Estimated by a model fitted to DFT

Formula	System	Theory	Neutral complex dissociation energy [eV]
2H-AlN	C atom occupying a N site beside an As atom occupying a N site	ML-predicted HSE06	0.74